Estimated by a model fitted to DFT

2H-AlN, nearest-neighbor pair of interstitial K and substitutional O on the N sublattice; ML-estimated HSE06 (remark: shallow levels aren't counted); position of the +2/0 level above the VBM: 4.15 eV
β-Ga2O3, V_Ga defect with Ga substituting for O as its nearest neighbour; ML-predicted HSE06 (remark: shallow levels aren't counted); transition level for 0/-2 relative to the VBM: 3.61 eV
diamond, empty C lattice site adjacent to an interstitial Cr atom; ML-HSE06 (remark: shallow levels aren't counted); energy of the +1/0 transition above the valence band top: 1.67 eV
α-quartz SiO2, nearest-neighbour configuration of the Fe_i defect and Se occupying one O site; surrogate HSE06 (remark: shallow levels aren't counted); +2/+1 level, VBM-referenced: 1.68 eV
zinc-blende ZnSe, Ge on Zn's site next to Ta on Zn's site; ML-predicted HSE06 (remark: shallow levels aren't counted); (+1/0) level measured from the valence band maximum: 2.21 eV
sapphire (Al2O3), complex of Sc on the Al sublattice and the N_i defect at nearest-neighbour separation; ML-estimated HSE06 (remark: shallow levels aren't counted); ε(0/-1) referenced to the valence band edge: 3.55 eV
zinc-blende GaSb, C on Ga's site next to a vacancy of Sb; ML-HSE06 (remark: shallow levels aren't counted); +1/0 ionization level above the VBM: 0.15 eV
cubic GaAs, B_Ga-Li_Ga complex; surrogate HSE06 (remark: shallow levels aren't counted); location of ε(0/-1) above the valence band edge: 0.08 eV